Properties predicted by machine learning

the interface of GaP with InxGa1−xP (x = 0.625), coherently strained to (110)-oriented GaAs was studied in ML-HSE06 + SOC (remark: this method failed a lab check), where its valence-band edge of GaP above that of In0.625Ga0.375P equals 0.0 eV.

AlP0.5Sb0.5/AlSb on In0.0625Al0.9375Sb(001) was studied in ML-HSE06 + SOC (remark: this method failed a lab check), where its conduction-band edge of AlSb above that of AlP0.5Sb0.5 equals 0.7 eV.

Lead diffusion via vacancies in CdPbO3 [Amm2] (ion charge: 2, path: the easiest) was studied in ML-HSE06 on a learned potential's paths, where its activation energy for migration equals 1.6 eV.

the interface of β-(AlxGa1−x)2O3 (x = 0.125) with β-AlxIn1−xGaO3 (x = 0.5), coherently strained to (010)-oriented β-Al0.5Ga1.5O3 was studied in an ML model of a dielectric-dependent hybrid + SOC (remark: this method failed a lab check), where its valence-band edge of β-Al0.25Ga1.75O3 above that of β-Al0.5In0.5GaO3 equals -0.2 eV.

amorphous silicon zirconium magnesium oxynitride (Zr/(Si+Zr+Mg) = 0.31, Mg/(Si+Zr+Mg) = 0.05, N/(N+O) = 0.3) was studied in ML-r2SCAN+rVV10 (remark: a learned potential made the glass), where its mass density (ρ) equals 3.6 g cm⁻³.

Within ML-r2SCAN+rVV10, Ba2GeTe4 [Ama2] is found to have a formation energy of -1.2 eV atom⁻¹.

Within ML-r2SCAN+rVV10 with HSE06 band edges, a tetragonal Ta2Ni (211)/tetragonal CuAlS2 (101) stack (remark: this method failed a lab check) is found to have a Schottky barrier Φn of 1.5 eV.

Within an ML model of a dielectric-dependent hybrid + SOC, the interface of KxAg1−xTaO3 (x = 0.5) with BaxSr1−xHfO3 (x = 0.5), coherently strained to (001)-oriented SrHf0.75Ti0.25O3 (remark: this method failed a lab check) is found to have a conduction-band edge of Ba0.5Sr0.5HfO3 above that of K0.5Ag0.5TaO3 of 1.9 eV.

Within ML-r2SCAN+rVV10 with HSE06 band edges, Fm-3m Ca(100) on I-42d CuGaSe2(103) (remark: this method failed a lab check) is found to have a Schottky barrier Φn of 0.2 eV.

LiIn2GeAs [R3m] was studied in ML-r2SCAN+rVV10, where its estimated electronic band gap equals 0.0 eV.

Zn13Al3 [P-6m2] was studied in ML-r2SCAN+rVV10, where its estimated electronic band gap equals 0.0 eV.

A Cr_{Ga} center in GaLaO3 [Pnma] was studied in ML-DD-RSH-CAM (remark: further charges may be stable), where its (0/+) defect level above the top of the valence band equals 1.9 eV.

A (011)-oriented surface of PbS [Pnma] was studied in ML-DFT (r2SCAN), where its surface energy equals 0.2 J m⁻².

Within ML-DFT (r2SCAN), Ca3Ba3Li8Si4N12 [P2] is found to have an estimated electronic band gap of 2.4 eV.

Within ML-DFT (r2SCAN), Pt2FeYCa2 [Cmmm] is found to have an estimated electronic band gap of 0.0 eV.

a-Sn0.7Si0.18Sr0.12O1.88 was studied in ML-r2SCAN+rVV10 (remark: a learned potential made the glass), where its mass density (ρ) equals 5.5 g cm⁻³.

a-Al0.8Ta0.2O1.03N0.44 on top of SiGe3 was studied in ML-r2SCAN with hybrid band edges (remark: a learned potential made the glass; this method failed a lab check), where its conduction band offset (Al0.8Ta0.2O1.03N0.44 relative to SiGe3) equals 1.7 eV.

Tc3Y2H4 [P42/mcm] was studied in ML-DFT (r2SCAN), where its estimated electronic band gap equals 0.0 eV.

Within ML-DFT (r2SCAN), Cu3Co12Fe4Al3Si3 [C2/m] is found to have a G of 107 GPa.

Tc3Cr2Er2O14 [P42/mnm] was studied in ML-DFT (r2SCAN) (remark: 4f levels left out), where its estimated electronic band gap equals 0.0 eV.

SnCuCl [P63mc] was studied in ML-r2SCAN+rVV10, where its estimated electronic band gap equals 0.1 eV.

An O_{i} center in Mg4As6ON12 [I-43m] was studied in ML-r2SCAN with HSE06 band edges (remark: further charges may be stable), where its (-/0) defect level above the top of the valence band equals 2.8 eV.

Within ML-r2SCAN+rVV10, Re(0001) on Y2Si2O7(110) (thortveitite structure) (remark: this method failed a lab check) is found to have an ideal work of separation of 1.2 J m⁻².

Within ML-r2SCAN+rVV10 with HSE06 band edges, orthorhombic TaVO5 (101) on α-Mg3Sb2 (01-11), lattice match 2 is found to have a valence-band edge of TaVO5 above that of Mg3Sb2 of -3.9 eV.

a-Se0.64S0.36 was studied in ML-r2SCAN+D3 (remark: a learned potential made the glass), where its estimated energy gap excluding band tails equals 1.9 eV.

Within ML-hybrid DFT (HSE06), a La_{Ba} center in Ba3NF3 [P21/m] (remark: further charges may be stable) is found to have a (0/+) defect level above the top of the valence band of 2.2 eV.

Au2CuSrBa2F14 [C2/c] was studied in ML-r2SCAN+U (remark: without LO-TO splitting), where its top zone-centre optical mode equals 575 1/cm.

Within an ML model of a dielectric-dependent hybrid + SOC, the interface of β-AlxIn1−xGaO3 (x = 0.75) with β-AlxIn1−xGaO3 (x = 0.5), coherently strained to (−201)-oriented β-Al0.5Ga1.5O3 (remark: this method failed a lab check) is found to have a conduction-band edge of β-Al0.5In0.5GaO3 above that of β-Al0.75In0.25GaO3 of -0.5 eV.

KZr2O2N [P1] was studied in ML-DFT (r2SCAN), where its directionally averaged lattice thermal conductivity κl at 300 K for a monoisotopic composition (Peierls–Boltzmann equation, r2SCAN) equals 11 W/m-K.

Within ML-r2SCAN+U, Pb2CuTaO6 [Fm-3m] is found to have a hole mass of 0.9 m_e.

Within ML-r2SCAN+rVV10, Sc3GaO6 [Ia-3] is found to have a G of 82 GPa.

Within ML-r2SCAN+rVV10, Sb (0001) on a SrO (001) substrate (remark: this method failed a lab check) is found to have an ideal work of separation of 0.4 J m⁻².